Predictions of a model fitted to DFT for real and hypothetical materials

According to ML-r²SCAN, a TaNi2Ga contact to 3C-SiC(100) has an interface energy of 1.44 J/m².

According to ML-r2SCAN+rVV10 with HSE06 band edges, an YZn(100) [Pm-3m] contact to CaSnO3(0001) [R-3] (remark: this method failed a lab check) has an electron barrier of -0.23 eV.

According to ML-HSE06 + SOC, the GaAs0.25Sb0.75/Al0.4375Ga0.5625As0.25Sb0.75 heterojunction grown on AlAs(001) (remark: this method failed a lab check) has a hole barrier from the first layer into the second of 0.20 eV.

According to an ML model of a dielectric-dependent hybrid + SOC, Ba0.5Pb0.5Zr0.5Ti0.5O3/Ca0.5Pb0.5Hf0.75Ti0.25O3 on Ca0.5Pb0.5HfO3(001) (remark: this method failed a lab check) has an electron barrier from the first layer into the second of 0.35 eV.

According to ML-r2SCAN+rVV10, the Sb(0001)–Al-ended Ti3AlC2(0001) interface (remark: this method failed a lab check) has a work of separation of 0.84 J/m².

At the ML-r²SCAN level, LiZnGaSi3AsSe (R-3m) shows a shear modulus of 40.8 GPa.

According to ML-HSE06 + SOC, the GaP0.3125Sb0.6875/ZnTe heterojunction grown on InP(001) (remark: this method failed a lab check) has a hole barrier from the first layer into the second of 0.43 eV.

According to ML-HSE, ZrRuRhAl (F-43m) has an estimated band gap of 0.17 eV.

At the ML-r²SCAN level, a neutral Ag vacancy defect in SrCu3Ag2 (P6/mmm) (Ag-rich limit) shows a defect formation energy of 0.80 eV.

According to ML-r²SCAN, Dy3O3(AsO4) (C2/m) (temperature: 300) has a mean lattice thermal conductivity with one isotope of each element at 300 K by the Boltzmann equation in r2SCAN of 3.13 W/(m K).

At the ML-r2SCAN with HSE06 band edges level, O at the As position in GaAlAs2 (R3m) (defect formation energy minimized over growth conditions) (remark: further charges may be stable) shows a formation energy with Fermi level in mid gap of 2.84 eV.

At the ML-r2SCAN and r2SCAN+rVV10 level, Ca4AlGa3BiP3S16 (C2/m) shows an electronic permittivity of 5.72.

According to ML-HSE, Fe2TiGe (210) (Fm-3m) (from the bulk band edges) has an ionization energy of 4.13 eV.

According to ML-DD-RSH-CAM, a Te vacancy defect in BaTbAgTe3 (Cmcm) (remark: further charges may be stable; 4f levels left out) has a transition level above valence band (+1/0) of 0.80 eV.

According to ML-r²SCAN, CaPdGa2Al (Imm2) has a shear modulus of 32.8 GPa.

According to ML-r²SCAN, Rh5ZnGa6 (103) (Immm) has a work function of 4.66 eV.

According to ML-r2SCAN+rVV10, Hf(0001) on PtSi(011) (MnP structure) (remark: this method failed a lab check) has a work of separation of 3.83 J/m².

At the ML-r2SCAN, quasi-harmonic to first order level, Na6Ga7 (R-3m) shows a mean linear thermal expansion at 300 K by r2SCAN of 31.5 10⁻⁶/K.

According to ML-r2SCAN+rVV10, amorphous Ge42Se8Si5Te45 (remark: a learned potential made the glass) has a density of 5.21 g/cm³.

At the ML-r2SCAN+U level, Sr2BNbO6 (R-3m) (remark: without LO-TO splitting) shows a top optical phonon of 1179 cm-1.

At the ML-HSE06 on a learned potential's paths level, Ca migration by the vacancy mechanism in CaIn2P2 (P21/m) (charge: 2, path: the easiest) shows a migration barrier of 1.27 eV.

According to ML-r2SCAN+rVV10 with HSE06 band edges, a Bi(0001) [R-3m] contact to GaN(100) [F-43m] (remark: this method failed a lab check) has an electron barrier of 0.79 eV.

According to ML-r²SCAN, TaPtAl (101) (Imma) has a surface energy of 2.40 J/m2.

At the ML-r2SCAN with HSE06's shift level, amorphous Ge62Zr38 oxide (remark: a learned potential made the glass; this method failed a lab check) shows an estimated Tauc gap of 5.11 eV.

At the ML-r²SCAN level, Y6MgTe2S3 (C2/m) shows an energy of formation of -1.63 eV/atom.

According to ML-r²SCAN, Se solute in Co at 550 K has a free energy of segregation to grain boundaries of -0.79 eV.

At the ML-r²SCAN level, HfRh3Mn2 (P4/mmm) shows a bulk modulus of 183 GPa.

At the ML-r2SCAN+rVV10 level, a neutral K vacancy in KSbTe2 (Fd-3m) (K-rich) shows a defect formation energy of 2.58 eV.

According to ML-r2SCAN+U, Ra3Cr2O6 (R-3c) has a mean electron mass of 2.73 m_e.

According to ML-r2SCAN+rVV10, monolayer HfS2 on Sc(0001) has a unrelaxed work of separation of 2.69 J/m².

According to ML-r²SCAN, VFe4Pt (F-43m) has a plasma frequency of 3.50 eV.

According to ML-r²SCAN, NaLuO2 (R-3m) has an electronic permittivity of 3.37.